Estimates for ideal, clean interfaces

ML-estimated r2SCAN+rVV10 gives KBr(100)/CdTe(100) a work of separation of 0.31 J/m².

ML-estimated r2SCAN+rVV10 predicts that V2B3(010)/NdGa2(10-12) has a work of separation of 3.47 J/m².